a film of Tl(0001) on HfSiO<sub>4</sub>(101) (zircon structure) was studied in ML-r2SCAN+rVV10 with HSE06 band edges, where its n-type Schottky barrier equals 3.34 eV.
Ag<sub>2</sub>ZnSiSe<sub>4</sub> in #31 was studied in ML-r2SCAN+rVV10, where its bulk elastic modulus equals 59 GPa.
Within ML-r2SCAN+rVV10 with HSE06 band edges, Cu(111)/monolayer GeS (remark: this method failed a lab check) is found to have an n-type Schottky barrier of 0.99 eV.
Ca<sub>3</sub>Be<sub>2</sub>As<sub>2</sub>S<sub>2</sub> in #160 was studied in ML-r²SCAN, where its predicted band gap E<sub>g</sub> equals 1.18 eV.
The (Y_Ga + Ga_Y) defect complex in Y<sub>5</sub>Ga<sub>2</sub>Bi in #140 (charge: 0) was studied in ML-r²SCAN, where its antisite pair formation energy (nearby sites) equals 2.61 eV.
Within ML-r2SCAN+rVV10 with HSE06 band edges, cubic NaBr(100) grown on trigonal BaZnO<sub>2</sub>(10-10) is found to have a VBO (NaBr − BaZnO<sub>2</sub>) of -0.82 eV.
amorphous Zr–La–O–N (30.6 at.% Zr, 8.1 at.% La, 36.7 at.% O and 24.5 at.% N) was studied in ML-r2SCAN+rVV10 (remark: a learned potential made the glass), where its density equals 5.69 g/cm3.
Within ML-r²SCAN, YCu2P2 in P-3m1 is found to have a bulk elastic modulus of 107 GPa.
Within ML-r2SCAN+rVV10 with HSE06 band edges, the cubic TiN(100)/monoclinic B<sub>4</sub>C(010) contact (remark: this method failed a lab check) is found to have an n-type Schottky barrier of 2.39 eV.
Within ML-r2SCAN+rVV10 with HSE06 band edges, the cubic Pd<sub>3</sub>Sn(110)/monoclinic Al<sub>2</sub>O<sub>3</sub>(100) contact (remark: this method failed a lab check) is found to have an n-type Schottky barrier of 2.59 eV.
Within ML-r²SCAN, Li<sub>2</sub>Ge (331) in #225 is found to have a specific surface energy of 0.62 J/m^2.
AlC2P in I-42d was studied in ML-r2SCANh, where its formation energy per atom equals -0.18 eV atom⁻¹.
Within ML-r²SCAN, W<sub>8</sub>TiNb<sub>7</sub>C<sub>16</sub> in #2 is found to have a predicted band gap E<sub>g</sub> of 0.00 eV.
Within ML-HSE, Li at the Be position in BeSiAs<sub>2</sub> in #122 (remark: further charges may be stable) is found to have an acceptor level (−/0) above E<sub>v</sub> of 0.05 eV.
Er on Al's site in GaAlSb2 in I-42d (in the growth that favours it most) was studied in ML-r2SCAN+rVV10 with HSE06 band edges (remark: further charges may be stable), where its midgap formation energy equals 2.05 eV.
Interstitial Po in K2Mg2PoO6 in C2/m was studied in ML-r2SCAN with HSE06 band edges (remark: further charges may be stable), where its donor level (0/+) above E<sub>v</sub> equals 2.76 eV.